In place of calculations or measurements, all entries below give a machine-learned model's estimate of what the named method would yield. Some random noise has been added.

With estimated r2SCAN, the interfacial segregation energy (energy at the preferred interface site, taking the semiconductor interior as zero) for S on a host lattice site in the interfacial region of YB12/Si(110) (remark: an idealized interface) is about -2.6 eV.
[estimated HSE06] The pair stabilization energy (energy saved by combining two neutral defects into a neutral complex) for a pair of adjacent defects in silicon comprising the Bi-on-Si substitution and Te on a host lattice site is about 0.5 eV.
If you need the pair binding strength (energy by which the neutral pair lies below its separate neutral constituents) for the first-neighbour pair formed by the Ag_Si substitutional defect and W occupying one Si site in Si, estimated HSE06 gives 0.48 eV.
Result for the interface between Sn(100) and Mo-ended cubic perovskite-type SrMoO3(001) containing 9.6e14 atoms/cm² of Mn (remark: not checked against measurements), estimated r2SCAN level, work of separation (relaxed separated slabs minus the joined interface, per unit area, with the impurity on its preferred side): 2.4 J/m2.
Q: What is the estimated r2SCAN+rVV10 impurity-modified work of separation for Cu(001) on Ti-ended TiB2(0001) (aluminium diboride structure) with C impurities at 1.0e15 cm⁻² trapped beneath the film (remark: this method has passed no lab check, and failed one on pairs that react)? A: 3.4 J/m2.
Estimated HSE06 predicts the defect-defect binding energy for a single Si vacancy immediately neighbouring a single Cl atom replacing O in HfSiO4 (remark: all defects neutral) to be 7.3 eV.
The short answer is that the estimated r2SCAN relaxed separation work for Pb(111) deposited over 9.6 atoms/nm² of C on V-ended V2AlC(0001) (211 MAX structure) (remark: not checked against measurements) is 1.19 J/m².
The interfacial segregation energy that estimated r2SCAN assigns to the Mg/Si(110) interface with interstitial W (remark: an idealized interface) is about -1.5 eV.
Method: estimated HSE06; property: neutral-interstitial binding energy; structure: a vacant site bordered by three Be in substitutional positions in Ge (Fd-3m) after capturing the C_i defect; value: 4.3 eV.
We consider the Nb(110)/B-ended CuAl2-type Ta2B(001) interface after the addition of 1.2e15 O atoms per square centimetre (remark: not checked against measurements), for which the estimated r2SCAN relaxed work of adhesion is about 0.79 J/m².
